To the reader: each result here is what a machine-learned model estimates the named functional would give, not a calculation or measurement. Some random noise has been added.

Applied to Bi occupying one Ge site placed at the Hf5Si3-on-Ge(110) interface (remark: an idealized interface), ML-predicted r2SCAN gives the interface segregation energy (lowest-energy interface site minus semiconductor bulk site) as about -2.1 eV.
For the interfacial segregation energy of the P-on-Ge substitution located at the Ge(001)/NiSi boundary (remark: an idealized interface), ML-predicted r2SCAN yields -1.5 eV.
Q: What is the ML-predicted r2SCAN best-site segregation energy for the Co_i defect located at the Si(110)/Mo boundary (remark: an idealized interface)? A: -2.3 eV.
Turning to the CoSi (FeSi type)/SiGe(110) interface with an extra W atom between lattice sites (remark: an idealized interface), the ML-predicted r2SCAN best-site segregation energy amounts to -2.6 eV.
We report the ML-predicted r2SCAN segregation energy (minimum dopant energy over interface sites minus its energy within the semiconductor) for the Zr_i defect at the boundary between Si(001) and a film of Hf4CuSi4 (remark: an idealized interface) as about -2.9 eV.
For reference, the ML-predicted r2SCAN segregation energy per dopant atom for interstitial N at the junction of CaGe (CrB type) and Ge(001) (remark: an idealized interface) is -3.0 eV.
The ML-predicted r2SCAN prediction for the solute segregation energy (energy with the dopant at its preferred interface site less that with it in the semiconductor) of the Pt/Ge(110) heterointerface hosting the As_Ge substitutional defect (remark: an idealized interface) is -1.0 eV.
The ML-predicted r2SCAN number for the dopant segregation energy (best interface site relative to the semiconductor interior, negative if the interface is preferred) of In substituting for Si at the interface between amorphous Zr0.6Tm0.4O1.54N0.17 and Si(001) (remark: an idealized interface; a learned potential made the glass) is -0.96 eV.
In the case of the N interstitial at the junction of Re (hcp) and SiGe(110) (remark: an idealized interface), the segregation energy (final minus initial energy as the dopant leaves the semiconductor interior for the best interface site) from ML-predicted r2SCAN is -1.64 eV.
The ML-predicted r2SCAN value of the interface segregation energy (referenced to the dopant inside the semiconductor, negative if the best interface site attracts it) for a single Cr interstitial at the YPt2 (relaxed from COD 2310882)/Si(001) interface (remark: an idealized interface) is -1.6 eV.
The ML-predicted r2SCAN result for the dopant segregation energy (best interface site relative to the semiconductor interior, negative if the interface is preferred) of Hf3Si2 on Si(111) with a single Na interstitial at the interface (remark: an idealized interface) is -0.7 eV.
Based on ML-predicted r2SCAN, the interface segregation energy (referenced to the dopant inside the semiconductor, negative if the best interface site attracts it) for Cr at an interstitial site in the interfacial region of Cr (bcc)/Si(111) (remark: an idealized interface) is estimated at -3.4 eV.
The segregation energy (dopant energy at the best interface site minus that inside the semiconductor) obtained with ML-predicted r2SCAN for Se at a site normally held by Si at the junction of Na and Si(001) (remark: an idealized interface) is -3.4 eV.
At the ML-predicted r2SCAN level, the best-site segregation energy (interface minus semiconductor interior) for substitutional Se at the interface of BaSi6 (relaxed from COD 8103027) on Si(001) (remark: an idealized interface) is -3.11 eV.
The interfacial dopant segregation energy obtained with ML-predicted r2SCAN for Nb at an interstitial site sitting between the RhSi (FeSi type) film and the Ge(110) surface (remark: an idealized interface) is about -3.51 eV.
ML-predicted r2SCAN | Na at an interstitial site at the buried interface of amorphous La2O3-covered Ge(001) (remark: an idealized interface; a learned potential made the glass) | interface segregation energy (lowest-energy interface site minus semiconductor bulk site) | -2.45 eV
With exchange and correlation described by ML-predicted r2SCAN, the best-site segregation energy (interface minus semiconductor interior) for an interstitial Cr atom at the interface between CaSi and Si(110) (remark: an idealized interface) is -0.7 eV.
